Neither calculated nor measured, every value below is a machine-learned model's estimate of what the named method would find. Some random noise has been added.

Within the ML-predicted r2SCAN+rVV10 approximation, the relaxed work of separation for Ta(110) on MoN(10-10) with C at a coverage of 0.56 ML between them (remark: this method has passed no lab check, and failed one on pairs that react) takes the value 2.5 J/m².
The relaxed separation energy per unit area for Cu(001) deposited over 5.5 atoms/nm² of O on TaB(111) (remark: not checked against measurements), according to ML-predicted r²SCAN, is about 1.6 J/m².
With exchange and correlation described by ML-predicted r2SCAN+rVV10, the separation energy per unit area (after relaxation, impurity kept on the side that minimizes the energy) for Mo-terminated Mo3Si(001) covered first with 11.6 atoms of Si per square nanometre and then with Sb(0001) (remark: this method has passed no lab check, and failed one on pairs that react) is 0.53 J/m².
ML-predicted r2SCAN+rVV10 relaxed adhesion energy (work per area to split the interface, minimized over which surface keeps the impurity) for Zn(0001) in contact with rutile-structured TiO2(110) across an interface containing F at an areal density of 6.5 nm^-2 (remark: this method failed a lab check: a work of adhesion's change between two substrates): 1.46 J/m².
Property: separation energy per unit area (after relaxation, impurity kept on the side that minimizes the energy); system: the Au(001)/IrO2(110) stack with N at 0.56 monolayer coverage between the layers (remark: this method has passed no lab check, and failed one on pairs that react); ML-predicted r2SCAN+rVV10 value: about 1.5 J/m².
For a system consisting of the Mg(0001)-on-LaB6(111) interface carrying a sheet density of 1.0e15 C atoms per cm² (remark: not checked against measurements), the ML-predicted r²SCAN relaxed work of adhesion is 1.23 J/m².
At the ML-predicted r2SCAN+rVV10 level, the relaxed work of separation for a layer of Ba(110) on a substrate of MgSiN2(100) with 9.4 atoms/nm² of N sandwiched between them (remark: this method failed its lab check) is about 0.8 J/m².
When Cu(111) in contact with ZrN(110) across an interface containing an amount of B equivalent to 1/3 ML (remark: not checked against measurements) is treated with ML-predicted r²SCAN, the relaxed work of separation is 2.47 J/m².
For the Co(0001)/Ti-terminated PbTiO3(100) junction incorporating 0.42 ML of H (remark: not checked against measurements), we find the ML-predicted r²SCAN relaxed interfacial work of separation to be 1.0 J/m².
With ML-predicted r2SCAN+rVV10, the relaxed work of adhesion for the interface between Ni(111) and Hf-terminated SrHfO3(010) containing 12.0 atoms/nm² of C (remark: this method failed a lab check: a work of adhesion's change between two substrates) is 1.03 J/m².
The relaxed work of separation (cost per unit area of detaching the film, with the impurity on the more favourable face) obtained with ML-predicted r²SCAN for the Re(0001)/rutile-structured TiO2(101) boundary decorated with H at a dose of 1.0e15 cm^-2 (remark: not checked against measurements) is about 0.4 J/m².
The ML-predicted r²SCAN data give the work of separation (relaxed separated slabs minus the joined interface, per unit area, with the impurity on its preferred side) for the Ir(111)-on-Nb2O5(110) interface carrying 5.4 atoms/nm² of O (remark: not checked against measurements) as about 0.5 J/m².
For reference, the ML-predicted r2SCAN+rVV10 work of separation (relaxed separated slabs minus the joined interface, per unit area, with the impurity on its preferred side) for the Cu(111)/Hf-terminated HfB2(0001) interface with 9.2 atoms/nm² of Si (remark: this method has passed no lab check, and failed one on pairs that react) is 2.9 J/m².
